A fitted model's guesses (not calculations):

Task: estimate the ML-r2SCAN+rVV10 result for 2L-TaNi₂Te₃ (remark: this method failed a lab check).
Answer: work of separation 0.354 J/m²

Task: estimate the ML-r2SCAN+rVV10 result for 2L-CdPTe₃ (remark: this method failed a lab check).
Answer: work of separation 0.271 J/m²